{"compound": "Sc2Ge2CuAgAu2", "space_group": "P-4m2, #115", "method": "ML-DFT-r2SCAN", "Im ε_inter at ħω = 0.75 eV": 31}
{"compound": "SrPdGaAs2", "space_group": "P4/nmm, #129", "method": "ML-DFT-r2SCAN", "Im ε_inter at ħω = 0.75 eV": 25}
{"compound": "Ca2Mg3Zn4", "space_group": "C2/m, #12", "method": "ML-DFT-r2SCAN", "Im ε_inter at ħω = 0.75 eV": 68}
{"compound": "Ti3Au2Sr3", "space_group": "P-62m, #189", "method": "ML-DFT-r2SCAN", "Im ε_inter at ħω = 0.75 eV": 35}
{"compound": "K3AlO", "space_group": "Pm-3m, #221", "method": "ML-DFT-r2SCAN", "Im ε_inter at ħω = 0.75 eV": 6}
{"compound": "Ni3Al2Si3", "space_group": "Pmmn", "method": "ML-DFT-r2SCAN", "Im ε_inter at ħω = 0.75 eV": 29}
{"compound": "Sc6Sb2AsMn3", "space_group": "C2/m, #12", "method": "ML-DFT-r2SCAN", "Im ε_inter at ħω = 0.75 eV": 28}
{"compound": "MgNb8WC10", "space_group": "Cc, #9", "method": "ML-DFT-r2SCAN", "Im ε_inter at ħω = 0.75 eV": 45}
{"compound": "Ca2ZnGa", "space_group": "I4/m", "method": "ML-DFT-r2SCAN", "Im ε_inter at ħω = 0.75 eV": 45}
{"compound": "DyRhIrP2", "space_group": "C2/m", "method": "ML-DFT-r2SCAN", "Im ε_inter at ħω = 0.75 eV": 28}
{"compound": "Ca2Ni3IrGe4", "space_group": "P-4m2, #115", "method": "ML-DFT-r2SCAN", "Im ε_inter at ħω = 0.75 eV": 50}
{"compound": "Pr2AuS2O", "space_group": "C2/m", "method": "ML-DFT-r2SCAN", "Im ε_inter at ħω = 0.75 eV": 4.0}
{"compound": "YRuBN", "space_group": "P4/nmm, #129", "method": "ML-DFT-r2SCAN", "Im ε_inter at ħω = 0.75 eV": 23}
{"compound": "BaRu2Sb2", "space_group": "I4/mmm", "method": "ML-r2SCAN+rVV10", "Im ε_inter at ħω = 0.75 eV": 15}
{"compound": "La4Pt2Bi", "space_group": "I-42d", "method": "ML-DFT-r2SCAN", "Im ε_inter at ħω = 0.75 eV": 43}
{"compound": "LaMg4Rh", "space_group": "F-43m, #216", "method": "ML-DFT-r2SCAN", "Im ε_inter at ħω = 0.75 eV": 62}